Rough figures, taken from calculations and perturbed at random

4H-SiC, extra, interstitial N atom next to an O atom at an interstitial site
functional: approximate HSE06
remark: N_i–O_i can rearrange into a lower defect; N_i can rearrange into a lower defect
stabilization energy of the pair in N_i(-1) + O_i(0) → N_i–O_i(-1): 1.87 eV

m-HfO2, complex of a S atom occupying an O site and a Zr_Hf substitution
functional: approximate HSE06
pair binding energy (S_O(-1) + Zr_Hf(0) → S_O–Zr_Hf(-1)): 0.18 eV

HfZrO4 in Pc, Y on Hf's site next to Y on Zr's site, an ordered alloy
functional: approximate HSE06
binding energy (positive if they attract) (between neutral defects): 1.07 eV

zircon-type HfSiO4, first-neighbour pair formed by the F-on-O substitution and F occupying one O site
functional: approximate HSE06
complex binding energy with E_F at the valence band's top: 0 eV

2H-AlN, first-neighbour pair formed by the O-on-N substitution and O at a site normally held by N
functional: approximate HSE06
neutral-state association energy: 0.93 eV

ZB GaAs, nearest-neighbour pair of interstitial Li and Be at a site normally held by Ga
functional: approximate HSE06
binding energy (positive if they attract) (Be_Ga(-1) + Li_i(+1) → Be_Ga–Li_i(0)): 0.44 eV

silicon, first-neighbour pair formed by the Si_i defect and a single P atom replacing Si
functional: approximate HSE06
remark: P_Si–Si_i(0) has rearranged away from the named sites
binding energy of the neutral pair: 1.37 eV

α-Al2O3, H_i-H_i complex
functional: approximate HSE06
binding energy (positive if they attract) (H_i(-1) + H_i(-1) → H_i–H_i(-2)): -0.37 eV